Crystal, Theory, Remark, Hole barrier from the first layer into the second [eV]
β-AlIn0.25Ga0.75O3/β-Al0.25In0.25Ga1.5O3 on β-Al0.5Ga1.5O3(−201), an ML model of a dielectric-dependent hybrid + spin-orbit coupling, this method failed a lab check, -0.18
KNbO3/Sr0.5Pb0.5HfO3 on SrTiO3(001), an ML model of a dielectric-dependent hybrid + spin-orbit coupling, this method failed a lab check, -1.01
CaxPb1−xHfO3 (x = 0.5)/KNbO3 on a (001) La0.5Bi0.5Al0.25In0.75O3 substrate, an ML model of a dielectric-dependent hybrid + spin-orbit coupling, this method failed a lab check, 0.85
β-Al0.5In0.25Ga1.25O3/β-AlGaO3 on a (010) β-Al1.25Ga0.75O3 substrate, an ML model of a dielectric-dependent hybrid + spin-orbit coupling, this method failed a lab check, 0.18
BaTiO3/PbHfxTi1−xO3 (x = 0.5) on a (001) LaGaO3 substrate, an ML model of a dielectric-dependent hybrid + spin-orbit coupling, this method failed a lab check, -0.80
SrxCa1−xZrO3 (x = 0.5)/SrxPb1−xTiO3 (x = 0.5) on a (001) LaScO3 substrate, an ML model of a dielectric-dependent hybrid + spin-orbit coupling, this method failed a lab check, -1.50
K0.5Ag0.5Ta0.5Nb0.5O3/LaxBi1−xScO3 (x = 0.5) on a (001) LaScO3 substrate, an ML model of a dielectric-dependent hybrid + spin-orbit coupling, this method failed a lab check, -0.43
PbTiO3/BiGaO3 on a (001) La0.5Bi0.5AlO3 substrate, an ML model of a dielectric-dependent hybrid + spin-orbit coupling, this method failed a lab check, 0.26